Rough figures, taken from calculations and perturbed at random

{"formula": "monoclinic Ga2O3", "case": "In_Ga–S_O center", "xc": "approximate DFT-HSE06", "transition level ε(2+/0) measured from the VBM [eV]": 2.05}
{"formula": "Si2N2O", "sg": "#36", "case": "Al_Si–v_O center", "xc": "approximate DFT-HSE06", "transition level ε(+/-) measured from the VBM [eV]": 1.77}
{"formula": "zircon-type ZrSiO4", "case": "F_O–Y_Zr center", "xc": "approximate DFT-HSE06", "transition level ε(+/0) measured from the VBM [eV]": 0.11}
{"formula": "zinc-blende AlAs", "sg": "F-43m", "case": "Si on Al's site next to a vacancy of Al", "xc": "approximate DFT-HSE06", "remark": "Si_Al–v_Al can rearrange into a lower defect", "transition level ε(-/2-) measured from the VBM [eV]": 0.94}
{"formula": "anatase TiO2", "sg": "I41/amd", "case": "Nb on Ti's site next to Y on Ti's site", "xc": "approximate DFT-HSE06", "remark": "the host may rearrange around Nb_Ti–Y_Ti(+2)", "transition level ε(2+/+) measured from the VBM [eV]": 0.96}
{"formula": "monoclinic ZrO2", "sg": "P21/c", "case": "Cl on O's site next to Sr on Zr's site", "xc": "approximate DFT-HSE06", "remark": "Cl_O–Sr_Zr(+1) has rearranged away from the named sites; the host may rearrange around Cl_O–Sr_Zr(+1)", "transition level ε(+/-) measured from the VBM [eV]": 0.61}
{"formula": "hexagonal La2O3", "sg": "P-3m1", "case": "Ge on La's site next to a vacancy of O", "xc": "approximate DFT-HSE06", "transition level ε(-/3-) measured from the VBM [eV]": 4.21}
{"formula": "α-CaF2", "case": "v_Ca–F_i center", "xc": "approximate DFT-HSE06", "transition level ε(0/-) measured from the VBM [eV]": 1.76}
{"formula": "h-BN", "sg": "#194", "case": "C_B–O_N center", "xc": "approximate DFT-HSE06", "transition level ε(-/2-) measured from the VBM [eV]": 4.88}
{"formula": "diamond cubic Si", "sg": "#227", "case": "In_Si–Sn_Si center", "xc": "approximate DFT-HSE06", "remark": "at or just beyond a band edge in HSE06", "transition level ε(+/0) measured from the VBM [eV]": -0.4}
{"formula": "alpha-Al2O3", "sg": "#167", "case": "C_Al–Mg_Al center", "xc": "approximate DFT-HSE06", "transition level ε(3+/2+) measured from the VBM [eV]": 0.46}
{"formula": "ferroelectric orthorhombic HfO2", "case": "Si_Hf–v_O center", "xc": "approximate DFT-HSE06", "transition level ε(-/2-) measured from the VBM [eV]": 4.64}
{"formula": "alpha-SnO", "case": "In_Sn–N_O center", "xc": "approximate DFT-HSE06", "transition level ε(-/2-) measured from the VBM [eV]": 0.6}
{"formula": "InGaZnO4", "sg": "#10", "case": "Li_Zn–N_O center, alloy in an ordered configuration", "xc": "approximate DFT-HSE06", "remark": "Li_Zn–N_O(+4) has rearranged away from the named sites; Li_Zn–N_O(+4) may not be converged", "transition level ε(4+/3+) measured from the VBM [eV]": 0.87}
{"formula": "alpha-quartz GeO2", "sg": "#152", "case": "H_i–H_i center", "xc": "approximate DFT-HSE06", "transition level ε(2+/0) measured from the VBM [eV]": 3.14}
{"formula": "α-quartz SiO2", "sg": "#154", "case": "Ga_Si–Sn_Si center", "xc": "approximate DFT-HSE06", "remark": "the host may rearrange around Ga_Si–Sn_Si(+1)", "transition level ε(+/0) measured from the VBM [eV]": 0.45}